Surrogate-model predictions for materials that may not exist (not calculations)

According to ML-r²SCAN+rVV10, the (001) surface of YSbSe3 (P21/m) has a valence band maximum below the vacuum level of 5.8 eV.

According to ML-r2SCAN, FeTi on top of a-Al₂O₃ (remark: a learned potential made the glass) has an unrelaxed work of adhesion of 3.2 J/m^2.